Estimated by a model fitted to DFT

Pnma Pt2Ge3(100) on top of Pnnm CaCl2(010) by ML-predicted r2SCAN+rVV10 (remark: this method failed a lab check: work of separation) => work of separation 0.56 J/m²
Pm-3m TmTl(111) on top of P6_3/mmc Os(10-11) by ML-predicted r2SCAN+rVV10 => work of separation 3.56 J/m²
rutile-type IrO2(101) with a Pd(001) overlayer by ML-predicted r2SCAN+rVV10 (remark: this method has passed no lab check, and failed one on pairs that react) => work of separation 2.52 J/m²
Fd-3m ZnCr2O4(110) on top of P-4m2 InGaAs2(112) [zincblende (110)] by ML-predicted r2SCAN+rVV10 => work of separation 1.28 J/m²
I4/mcm Mo5Ge3(100) on P-62m Pd2Ge(10-10) by ML-predicted r2SCAN+rVV10 => work of separation 2.75 J/m²
Ce(111) on TiSi2(111) (C49 structure) by ML-predicted r2SCAN+rVV10 (remark: this method has passed no lab check, and failed one on pairs that react) => work of separation 2.9 J/m²
I4/mmm In(110) on top of P-6m2 WC(10-10) by ML-predicted r2SCAN+rVV10 => work of separation 1.87 J/m²
C2/m Ni3Sn4(20-1) on P63/mmc Tl(0001) by ML-predicted r2SCAN+rVV10 => work of separation 1.35 J/m²